## Be2Sn2AsP3 in C2
ML-r2SCANh results
remark: without LO-TO splitting
highest phonon wavenumber at q = 0 (without LO–TO splitting): 569 1/cm